# Properties predicted by machine learning for materials that may not exist

Q: What does ML-r²SCAN+rVV10 with HSE06 band edges give for a film of tetragonal Rb₂HgO₂(001) on rhombohedral GeSe(112̄0)?
A: The valence band lineup (Rb₂HgO₂ measured from GeSe) is 0.14 eV.

Q: What does ML-r²SCAN+rVV10 with HSE06 band edges give for a film of rhombohedral Sb₂Te₃(0001) on hexagonal Li₃As(101̄1)?
A: The valence band lineup (Sb₂Te₃ measured from Li₃As) is -0.16 eV.